Learned estimates of DFT results for known or invented materials

(SiO2)0.61(WO3)0.39 glass | ML-r2SCAN+rVV10 (remark: a learned potential made the glass) | Young's modulus 46.0 GPa
hexagonal Al2 Si2 Sr1(0001) surface (space group P63/mmc) | ML-DFT-r2SCAN | work function Φ 3.30 eV
TiAl(101) on ZnAl2O4(001) (spinel structure) | ML-r2SCAN+rVV10 (remark: this method failed a lab check) | interfacial cleavage energy 1.33 J/m^2
YxBi1−xScO3 (x = 0.5)–Sr0.5Ca0.5Zr0.5Ti0.5O3 heterointerface grown on NdScO3(001) | an ML model of a dielectric-dependent hybrid + SOC (remark: this method failed a lab check) | ΔEv (Y0.5Bi0.5ScO3 relative to Sr0.5Ca0.5Zr0.5Ti0.5O3) 1.13 eV
orthorhombic As1 Mg2 N1 (space group Cmcm) | ML-r2SCAN+rVV10 | B0 81 GPa
orthorhombic Hf1 Li6 S5 Se2 Si2 Te2 (space group Cmc21) | ML-DFT-r2SCAN | estimated bandgap energy 2.12 eV
LuBi2O4I (space group P4/mmm), (001) surface | ML-DFT-r2SCAN | VBM depth below vacuum 6.73 eV
Sr2AgO3 (space group Immm), (110) surface | ML-r2SCAN+rVV10 | surface energy 0.98 J/m^2